At the ML-PBEsol+SOC level, Sc₅NbB₂Ru₁₁ (space group Fd3̄m) shows a resistivity ρ at 300 K of 55 μΩ-cm.

At the ML-PBEsol+SOC level, V₃W₅Cu₂ (space group P4/mmm) shows a resistivity ρ at 300 K of 25.4 μΩ-cm.

According to ML-DFT (PBEsol), LiMn₂Al (space group Fm3̄m) has a resistivity ρ at 300 K of 38.4 μΩ-cm.

According to ML-DFT (PBEsol), YAlB₄ (space group Cmmm) has a resistivity ρ at 300 K of 10.3 μΩ-cm.

At the ML-r2SCAN meta-GGA level, LaZr₂Ir₂ (space group I4/mmm) shows a resistivity ρ at 300 K of 40.5 μΩ-cm.

According to ML-PBEsol+SOC, Y₂Ag (space group Pnma) has a resistivity ρ at 300 K of 111 μΩ-cm.

At the ML-r2SCAN meta-GGA level, Ta₂Zn (space group I4/mcm) shows a resistivity ρ at 300 K of 32.4 μΩ-cm.

According to ML-PBEsol+SOC, LiGa (space group Aem2) has a resistivity ρ at 300 K of 33.6 μΩ-cm.

According to ML-PBEsol+SOC, Li₂AuZn (space group F4̄3m) has a resistivity ρ at 300 K of 8.8 μΩ-cm.

According to ML-r2SCAN meta-GGA, CaHf6InRh3 (space group P4mm) has a resistivity ρ at 300 K of 41.1 μΩ-cm.

At the ML-r2SCAN meta-GGA level, In₃Ga₁₄Au₂ (space group Imm2) shows a resistivity ρ at 300 K of 34.3 μΩ-cm.

At the ML-r2SCAN meta-GGA level, Cu₃Ni₇B₃Pt₃ (space group P3̄m1) shows a resistivity ρ at 300 K of 13.0 μΩ-cm.